Approximate values: calculated results with some random noise added.

As for substitutional Cl on the O site complexed with substitutional N on the O site in monoclinic Ga2O3, the trap level Et − Ev (2+/+) with approximate PBE0 comes out at about 2.1 eV.
For the InAlP (In fraction 0.75)/GaAs heterojunction, (001) orientation, at the in-plane lattice constant of GaAs, approximate HSE06 with spin–orbit coupling gives the conduction band offset Ec(GaAs) − Ec(In0.75Al0.25P) as -0.3 eV.
Note that the approximate r2SCAN meta-GGA strongest segregation energy for boron in titanium at 800 K is -0.83 eV.
Entry for F on O's site next to Ge on Al's site in α-Al2O3 (R-3c): approximate HSE06 hybrid DFT metastable trap level Et − Ev (0/-) = about 7.86 eV.
In approximate HSE06 hybrid DFT, the trap depth Ec − Et (2-/3-) associated with substitutional Ti on the Hf site complexed with an interstitial H atom in monoclinic HfO2 (P2_1/c, No. 14) is 0.23 eV.
Within the approximate r2SCAN meta-GGA approximation, the metastable trap level Et − Ev (+/0) for C on Si's site next to interstitial Cu in diamond cubic Si (Fd-3m) (remark: C_Si–Cu_i(0) is lower with its parts further apart) takes the value 1.0 eV.
The approximate HSE06 hybrid DFT data give the highest saddle-point energy for solute jumps for V_Mg-mediated Na_Mg diffusion in rock salt MgO (3- charge state) (remark: The guest and the vacancy have formal charges of one sign, so they may repel, and be kept together only by the definition) as 1.79 eV.
Entry for substitutional Ga on the Al site complexed with substitutional Y on the Al site in alpha-Al2O3: approximate PBE0 binding energy of the complex (positive = bound) for Ga_Al^{0} + Y_Al^{0} ⇌ (Ga_Al-Y_Al)^{0} = about 0.19 eV.
